Bi₂GeF₁₁ [#72] / ML-r2SCAN meta-GGA / imaginary part of the interband dielectric function at 1.25 eV 0.9